Surrogate-model predictions

At the ML-r²SCAN+rVV10 level, CaTiO3(010) covered by WS2(0001) shows a work of separation of 0.45 J/m². According to ML-r²SCAN+rVV10, Ga4GeO8(20-1) covered by KCl(100) has a work of separation of 0.26 J/m². According to ML-r²SCAN+rVV10, Pd3Te2(021) covered by NiSi(001) has a work of separation of 2.54 J/m². According to ML-r²SCAN+rVV10, P-3m1 Ag2BaS2(0001) on I-42d CuGaS2(110) has a work of separation of 0.65 J/m². According to ML-r²SCAN+rVV10, Ba2CaWO6(112) covered by ZrH2(112) (remark: this method failed a lab check: work of separation) has a work of separation of 2.07 J/m². At the ML-r²SCAN+rVV10 level, Pnma Cr3C2(001) on P-421c Pd4Se(100) shows a work of separation of 4.43 J/m². According to ML-r²SCAN+rVV10, P4/mmm MnIr(112) on P21/c Pt5Se4(001) has a work of separation of 2.51 J/m². According to ML-r²SCAN+rVV10, TiAl3(112) covered by YCo5(10-10) has a work of separation of 4.07 J/m². At the ML-r²SCAN+rVV10 level, InSb(110) covered by Be(10-10) (remark: this method failed a lab check: work of separation) shows a work of separation of 1.15 J/m². At the ML-r²SCAN+rVV10 level, NaInSe2(11-20) covered by Be(10-10) (remark: this method failed a lab check: work of separation) shows a work of separation of 1.24 J/m². According to ML-r²SCAN+rVV10, GaP(110) covered by ZrGe(001) (remark: this method failed a lab check: work of separation) has a work of separation of 1.4 J/m². According to ML-r²SCAN+rVV10, PtGe(001) covered by MnAl(201) has a work of separation of 2.82 J/m². According to ML-r²SCAN+rVV10, ZnSnAs2(110) covered by CsS(101) has a work of separation of 0.42 J/m². At the ML-r²SCAN+rVV10 level, Ti2AlN(0001) covered by MnIr(101) shows a work of separation of 4.93 J/m². According to ML-r²SCAN+rVV10, LaPb3(111) covered by Ti2InN(0001) has a work of separation of 2.83 J/m². At the ML-r²SCAN+rVV10 level, Te2SO7(010) covered by Na3OCl(100) shows a work of separation of 0.6 J/m². At the ML-r²SCAN+rVV10 level, La4Ti3O12(0001) covered by Ba3As2O8(0001) shows a work of separation of 1.5 J/m². According to ML-r²SCAN+rVV10, CdP2(100) covered by Rh2O3(100) has a work of separation of 1.82 J/m². According to ML-r²SCAN+rVV10, AgCoO2(0001) covered by B(10-11) has a work of separation of 2.24 J/m². According to ML-r²SCAN+rVV10, P63/mmc Cr2AlC(0001) on R-3m BaTiF6(11-20) (remark: this method failed a lab check: work of separation) has a work of separation of 0.75 J/m². At the ML-r²SCAN+rVV10 level, PdSe2(001) covered by KN3(112) shows a work of separation of 0.31 J/m². According to ML-r²SCAN+rVV10, InN(0001)A covered by SrZn2P2(0001) has a work of separation of 1.81 J/m². At the ML-r²SCAN+rVV10 level, LiF(100) covered by Ba2ZrO4(001) shows a work of separation of 0.48 J/m². At the ML-r²SCAN+rVV10 level, 1T'-MoTe2(001) covered by YB4(100) shows a work of separation of 0.98 J/m².